Task: estimate the ML-r²SCAN+U result for BaAl₄O₈ in No. 87.
Answer: shear modulus G 75 GPa

Q: What does ML-r²SCAN with hybrid band edges give for the GaN–a-Dy₀.₈Ba₀.₂O₁.₄ interface (remark: a learned potential made the glass; this method failed a lab check; 4f levels left out)?
A: The CBO (barrier for electrons) is 1.35 eV.